Rough figures, taken from calculations and perturbed at random

approximate HSE06 run on m-HfO2, first-neighbour pair formed by S occupying one O site and Ta substituting for Hf (remark: some electrons of S_O–Ta_Hf(-2) may be the host's own; a level of S_O–Ta_Hf may be missing) finished: depth of the -1/-2 level below the CBM = 0.19 eV